According to ML-r²SCAN+rVV10, the CuZn(110)–ZnTiO₃(101̄4) (ilmenite type) interface (remark: this method failed a lab check) has a work of separation of 0.94 J/m².

According to ML-r²SCAN+rVV10, rhombohedral BCl₁₂La₇(112̄3) (R3̄, no. 148) has a surface energy of 0.38 J/m2.

At the ML-r2SCAN level, orthorhombic FeNSc (Fmmm, no. 69) shows a shear modulus of 89 GPa.

At the ML-r²SCAN+rVV10 with HSE06 band edges level, the Ti(0001)–CaWO₄(001) (scheelite type) interface shows an electron barrier of 1.05 eV.

At the ML-r²SCAN+rVV10 level, orthorhombic HfSe₅Sr₂Zn (Cmc2₁, no. 36) shows an estimated band gap of 1.01 eV.

At the ML-r2SCAN level, Ag with Cr in solid solution (650 K) shows a free energy of segregation to grain boundaries of -0.03 eV.

At the ML-r²SCAN+rVV10 level, Os(0001) on LaInO3(100) (orthorhombic perovskite structure) (remark: this method failed a lab check) shows a work of separation of 2.08 J/m².

At the ML-r²SCAN, quasi-harmonic to first order level, monoclinic Nb₅Ni₄Pd (C2/m, no. 12) shows a mean linear thermal expansion at 300 K by r2SCAN of 8.4 10⁻⁶/K.

At the ML-r2SCAN level, orthorhombic Al₅Ga₂Sc(001) (Immm, no. 71) shows a work function of 4.24 eV.

At the ML-r²SCAN, quasi-harmonic to first order level, CaV2O5 (Pmmn) shows a mean linear thermal expansion at 300 K by r2SCAN of 10.2 10⁻⁶/K.

According to ML-r2SCAN, orthorhombic CaGeMn(100) (Pnma, no. 62) has an ionization energy of 2.22 eV.

According to ML-PBEsol, rhombohedral O₂ScSn (R3̄m, no. 166) has a phonon-limited resistivity at 300 K of 11.9 μΩ cm.

According to ML-HSEsol, tetragonal GaInLi₂Se₄ (I4̄2m, no. 121) has an estimated band gap of 2.60 eV.

At the ML-r2SCAN level, C3O2S2I4 (P-1) shows an electronic permittivity by r2SCAN of 4.17.

According to ML-HSE06, on the structure from r²SCAN, hexagonal iron(III) tellurite (P6₃/m, no. 176) has an electronic permittivity in HSE06 of 4.00.

According to ML-r2SCAN, hexagonal Al₃W₄ (P6/mmm, no. 191) has a bulk modulus of 219 GPa.

According to ML-r2SCAN, monoclinic Cu₃NaO₆Sn₂ (C2/m, no. 12) (remark: without LO-TO splitting) has a highest zone-center phonon frequency of 705 cm-1.

At the ML-r²SCAN+rVV10 level, tetragonal As₂Br₉K₃ (P4₂, no. 77) shows a bulk modulus of 15.4 GPa.

At the ML-r²SCAN+rVV10 on a learned potential's paths level, vacancy-mediated copper self-diffusion in tetragonal CdCu₂PbTe₄ (I4̄2m, no. 121) (ion charge: 1, path: the easiest) shows a migration barrier of 0.87 eV.

At the ML-r2SCAN level, hexagonal Ba₃N₃Ti (P6₃/m, no. 176) shows a mean linear thermal expansion at 300 K of 13.1 ppm/K.

At the ML-r²SCAN+rVV10 with HSE06 band edges level, BaF₂(110) on a monoclinic BiVO₄(010) substrate shows a valence offset (film less substrate) of -2.16 eV.

According to ML-r²SCAN+rVV10 with HSE06 band edges, Ca₄P₂O(110) on a tetragonal BaTiO₃(100) substrate has a valence offset (film less substrate) of 2.93 eV.

According to ML-r²SCAN+rVV10, monoclinic C₁₇H₁₀N₄O₅ (C2/c, no. 15) has a hole mass of 7.6 m_e.

At the ML-r²SCAN with hybrid band edges level, a-LuYO₃ in contact with GaN (remark: a learned potential made the glass; this method failed a lab check) shows an electron barrier of 1.32 eV.

At the ML-r²SCAN+rVV10 level, the Ir(111)–Mo₂C(110) (ζ-Fe2N type) interface (remark: this method failed a lab check) shows a work of separation of 4.74 J/m².

At the ML-r²SCAN+rVV10 level, BaZrO₃(100)/TiS₂(0001) (remark: this method failed a lab check) shows a work of separation of 0.56 J/m².

At the ML-HSE06 level, cubic F₆SnSr(110) (Fm3̄m, no. 225) (from the bulk band edges) shows an ionization energy of 11.34 eV.

At the ML-r2SCAN level, tetragonal As₂BeO₈Si (P4̄, no. 81) shows a hole mass of 7.1 m_e.

At the ML-r²SCAN+U level, triclinic Ca₂NiO₉V₂ (P1̄, no. 2) shows a shear modulus of 38.1 GPa.

According to ML-r²SCAN+rVV10, amorphous Te58Bi21Ga16Al5 oxide (remark: a learned potential made the glass) has a density of 6.04 g/cm³.

According to ML-r2SCAN, tetragonal Co₂GaZr (I4/mmm, no. 139) has a formation energy of -0.39 eV/atom.

According to ML-HSE06, monoclinic As₄Ge₂Sr₃(001) (C2/c, no. 15) (from the bulk band edges) has an ionization energy of 4.28 eV.